# Properties predicted by machine learning for materials that may not exist (not simulated directly)

Cu3YV2O7 (C2/m) was studied in ML-r2SCAN, where its estimated band gap equals 0.1 eV.

Ca2ScTaO6 (P1) was studied in ML-r2SCAN+rVV10, where its estimated band gap equals 4.4 eV.

Within ML-r2SCAN+rVV10, UYDy2Rb4Se12 (P1) (remark: 4f levels left out) is found to have an estimated band gap of 0.7 eV.

Within ML-r2SCAN, Co7Mn3Si2 (Immm) is found to have an estimated band gap of 0.0 eV.

Within ML-r2SCAN+rVV10, Ga2GeS4 (Cccm) is found to have an estimated band gap of 2.1 eV.

In3BiTe6 (R3m) was studied in ML-optB86b-vdW, where its estimated band gap equals 0.0 eV.

Cs2GeBr6 (Fm-3m) was studied in ML-r2SCAN+rVV10, where its estimated band gap equals 1.1 eV.

Within ML-r2SCAN+U, ScCrO3 (Ibca) is found to have an estimated band gap of 2.9 eV.